Surrogate-model predictions

Within ML-r2SCAN+rVV10, the Pb(001)–Al-terminated V2AlC(0001) interface (remark: this method has passed no lab check, and failed one on pairs that react) is found to have a work of separation of 1.38 J/m^2.
P63/mmc CuScO2(11-20) on I-42d CuGaS2(101) was studied in ML-r2SCAN+rVV10, where its work of separation equals 1.12 J/m^2.
Pm-3m NbIr3(111) on Fd-3m ZrMo2(111) was studied in ML-r2SCAN+rVV10, where its work of separation equals 5.85 J/m^2.
the hexagonal NbGe2(10-10)/hexagonal Zr2InN(10-10) interface was studied in ML-r2SCAN+rVV10, where its work of separation equals 2.52 J/m^2.
the cubic Ir(110)/cubic Ca3SnO(100) interface was studied in ML-r2SCAN+rVV10 (remark: this method failed a lab check: work of separation), where its work of separation equals 2.07 J/m^2.
the cubic Nb3Pt(110)/tetragonal CuGaS2(110) interface was studied in ML-r2SCAN+rVV10 (remark: this method failed a lab check: work of separation), where its work of separation equals 2.9 J/m^2.
the hexagonal Re(0001)/cubic MgCu2(111) interface was studied in ML-r2SCAN+rVV10, where its work of separation equals 4.22 J/m^2.
the orthorhombic NdScO3(101)/tetragonal Ba2ZrO4(001) interface was studied in ML-r2SCAN+rVV10, where its work of separation equals 1.84 J/m^2.
Within ML-r2SCAN+rVV10, the Ce(001)–CaZrO3(001) interface (remark: this method failed a lab check: a work of adhesion's change between two substrates) is found to have a work of separation of 1.62 J/m^2.
the monoclinic Cu2SnS3(010)/monoclinic Cu2GeSe3(010) interface was studied in ML-r2SCAN+rVV10, where its work of separation equals 1.2 J/m^2.
the monoclinic Nb6C5(11-1)/cubic SmRh(100) interface was studied in ML-r2SCAN+rVV10, where its work of separation equals 3.94 J/m^2.
Within ML-r2SCAN+rVV10, the cubic Cr3Si(110)/tetragonal Zr2Si(001) interface is found to have a work of separation of 4.56 J/m^2.